Estimates, from a fitted model

# ML-estimated band gap [electron-volts]; ML-estimated hardness [gigapascals]; ML-estimated highest zone-center phonon frequency [cm⁻¹]; ML-estimated Young's modulus [GPa]
Br₆K₂LaNa = 5.15 0.51 190 19.0
TaKP₂S₆ = 2.17 1.64 580 26.3
PdMnNa₅O₂ = 1.76 2.39 450 51
CaB₄O₇ = 9.85 13.9 1300 279
Ba₅Ge₂N₆ = 1.86 4.96 700 72
Al0.91Y0.09N = 5.13 17.1 830 257
SiGeS4 = 3.55 3.06 540 42.2
GeOsS = 1.22 9.2 440 268
Ga₁.₆₉Sn₀.₃₁O₃ = 4.64 10.0 800 195
Yb₀.₂Tm₀.₈VO₄ = 3.64 7.5 930 145
TaLuGd₄Ba₂O₁₂ = 4.64 6.9 730 172
SiMg₀.₉₅Zn₀.₀₅O₃ = 8.19 12.1 1000 228
Gd₂ZnTiS₁.₈O₄.₂ = 2.11 6.0 650 141
Ca3.35La0.594Ce0.066Bi3 = 0.31 1.83 200 57
MgLi₂GeS₄ = 3.43 2.73 450 48.1
Ca2.25Sr0.75GeO = 0.90 4.92 370 100
Ag₁.₇₅Na₀.₂₅WO₄ = 3.10 2.78 920 39.3
Rb₀.₅₇Cs₀.₄₃SnI₃ = 1.44 0.467 110 18.4
Ba2LaScTe5 = 1.16 1.93 220 51
Ti₄Zn₃BaO₁₂ = 3.17 8.5 770 207
NaMgGePSe5 = 2.19 2.34 410 38.0
Rb₀.₃Cs₁.₇BiAgBr₆ = 2.16 0.73 180 22.3
Bi₈InO₁₅ = 2.82 4.02 650 83
orthorhombic RbLiO₀.₈Se₀.₂ (Pnma) = 3.22 1.74 560 40.3
NaBiP₂S₆ = 2.00 1.70 570 34.0
rhombohedral Li₀.₆Sn₁.₂Al₀.₈As₂ (R3̄m) = 0.93 3.29 390 71
BiV₂ErS₈ = 1.02 2.40 460 52
GdCd3Sb3 = 0.25 2.01 170 56
RbGdSe₁.₄Te₀.₆ = 2.62 1.49 180 50
La₀.₀₆Ce₀.₉₄N = 0.92 14.8 430 177
Sr2.1Ca0.9Ga2N4 = 2.54 8.7 680 144
MgHfS₃ = 2.75 3.57 370 95